Surrogate-model predictions for known or invented materials (not simulated directly).

We ran ML-r²SCAN on LiHfNi$_{7}$Te$_{18}$Pd$_{6}$ (F$\bar{4}$3m) and found that its bulk resistivity at room temperature is 86 uOhm cm. We ran ML-HSE06 on Zn$_{3}$MgSe$_{4}$ (Pmn2$_{1}$) and found that its estimated electronic band gap is 2.8 eV. When HfNi2Ga on diamond(111) is calculated with ML-r2SCAN with HSE06 band edges (remark: this method failed a lab check), the n-type Schottky barrier is 4.2 eV. When melt-quenched amorphous H-C-O-Si (40 at.% C, 8 at.% O and 3 at.% Si, balance H, density 1.908 g/cm³) is calculated with ML-r2SCAN+rVV10 (remark: a learned potential made the glass), the formation energy E$_{f}$ is -0.3 eV atom⁻¹. When Al and La on each other's sites in LaAlO3 (Pnma) (charge: 0) is calculated with ML-r²SCAN, the E$_{f}$ (close antisite pair) is 7.7 eV. We ran an ML model of a dielectric-dependent hybrid+SOC on the junction between β-Al$_{0.5}$In$_{0.25}$Ga$_{1.25}$O$_{3}$ and β-Al$_{x}$In$_{1-x}$GaO$_{3}$ (x = 0.5), (010) orientation, at the in-plane lattice constant of β-Al$_{0.25}$In$_{0.25}$Ga$_{1.5}$O$_{3}$ (remark: this method failed a lab check) and found that its valence band step from the second layer to the first layer is -0.1 eV. We ran ML-r2SCAN with HSE06 band edges on CdS(000$\bar{1}$) covered by Mo$_{8}$P$_{5}$ (remark: this method failed a lab check) and found that its n-type Schottky barrier is 0.4 eV. We ran ML-r²SCAN on FeAg$_{4}$Te$_{2}$I$_{3}$ (Pnma) and found that its high-frequency dielectric constant ε$_{∞}$ (r2SCAN) is 7.5.